Estimated by a model fitted to DFT

Calculations on the MoSi2(110) (I4/mmm)/TmMg(100) (Pm-3m) interface with ML-estimated r2SCAN+rVV10 yield a separation work of 3.22 J m-2.
Calculations on the YSi2(103) (I41/amd)/FePt(001) (P4/mmm) interface with ML-estimated r2SCAN+rVV10 yield a separation work of 4.96 J m-2.
With ML-estimated r2SCAN+rVV10, we obtain for the Ti(10-10) (P63/mmc)/HfRu(110) (Pm-3m) interface a separation work of 4.43 J m-2.
With ML-estimated r2SCAN+rVV10, we obtain for P-62m Pd2Ge(10-10) on Pm-3m PaIr3(111) a separation work of 3.48 J m-2.
Calculations on the MoB2(10-14) (R-3m)/Al(111) (Fm-3m) interface with ML-estimated r2SCAN+rVV10 yield a separation work of 2.58 J m-2.
With ML-estimated r2SCAN+rVV10, we obtain for Fm-3m ScS(100) on R-3c Fe2O3(0001) (remark: this method failed a lab check: work of separation) a separation work of 1.86 J m-2.
Calculations on the LuIr2(100) (Fd-3m)/TaSb2(001) (C2/m) interface with ML-estimated r2SCAN+rVV10 yield a separation work of 4 J m-2.
Calculations on the Nb3B2(100) (P4/mbm)/RbAlF4(100) (P4/mbm) interface with ML-estimated r2SCAN+rVV10 (remark: this method failed a lab check: work of separation) yield a separation work of 1.01 J m-2.
With ML-estimated r2SCAN+rVV10, we obtain for the TmTl(110) (Pm-3m)/LaGa2(10-11) (P6/mmm) interface a separation work of 1.84 J m-2.
Calculations on the MoC(11-20) (P-6m2)/Ti6O(10-10) (P-31c) interface with ML-estimated r2SCAN+rVV10 yield a separation work of 5.37 J m-2.
Calculations on the YGe(010) (Cmcm)/Si2N2O(010) (Cmc21) interface with ML-estimated r2SCAN+rVV10 (remark: this method failed a lab check: work of separation) yield a separation work of 2.1 J m-2.
Calculations on the LaRh2(111) (Fd-3m)/Cu3Sn(100) (Pmmn) interface with ML-estimated r2SCAN+rVV10 yield a separation work of 2.61 J m-2.